Surrogate-model predictions

We ran estimated HSE06 on Mg on In's site next to interstitial Li in zinc-blende InP and found that its neutral complex dissociation energy is 1.73 eV.
When a nearest-neighbor pair of an extra, interstitial Si atom and C on the Si site in diamond cubic Si (space group Fd-3m) is calculated with ML-predicted HSE06, the pair binding energy at total charge +2 is 0.77 eV.
When the nearest-neighbour pair of a single K atom replacing Ga and the Si_Zn substitutional defect in InGaZnO4 (space group P2/m) (an ordered alloy) is calculated with ML-predicted HSE06 (remark: shallow levels aren't counted), the distance of the +1/0 level below the conduction band is 2.19 eV.
We ran surrogate HSE06 on a complex of O at an interstitial site and the Zn_Al substitutional defect at nearest-neighbour separation in α-Al2O3 (remark: shallow levels aren't counted) and found that its +1/0 ionization level above the VBM is 0.84 eV.
When the nearest-neighbour configuration of substitutional Re on the Si site and an empty C lattice site in 4H-SiC is calculated with ML-estimated HSE06 (remark: shallow levels aren't counted), the transition level for -1/-2 relative to the VBM is 2.81 eV.
We ran surrogate r2SCAN on Hf_i carrying total charge +3 in GaAs (zinc-blende) and found that its activation energy for migration is 1.84 eV.
When Al on La's site next to Ti on La's site in hexagonal La2O3 is calculated with surrogate HSE06, the charge-conserving binding energy for Al_La(0) + Ti_La(0) → Al_La–Ti_La(0) is 0.15 eV.
When a nearest-neighbor pair of P substituting for Al and As substituting for N in wurtzite AlN (space group P63mc) is calculated with estimated HSE06 (remark: shallow levels aren't counted), the ε(0/-2) − E_V is 4.86 eV.
When the first-neighbour pair formed by the W-on-Ga substitution and Y on the Ga sublattice in beta-Ga2O3 (space group C2/m) is calculated with estimated HSE06, the binding energy of the complex formed via W_Ga(+1) + Y_Ga(0) → W_Ga–Y_Ga(+1) is 0.06 eV.
We ran estimated HSE06 on the 1NN complex of the O_i defect with the Mo-on-Hf substitution in monoclinic HfO2 (space group P21/c) and found that its binding energy of the pair in charge state -3 is -0.15 eV.
We ran ML-HSE06 on the complex formed by the lithium interstitial and the vanadium interstitial in rutile SnO2 and found that its E_b (isolated defects minus complex) for neutral pair from neutral constituents is 0.43 eV.
We ran ML-HSE06 on Mg substituting for C directly beside a single Ru atom replacing C in diamond and found that its energy lowering upon pairing, Mg_C(0) + Ru_C(+2) → Mg_C–Ru_C(+2) is 4.66 eV.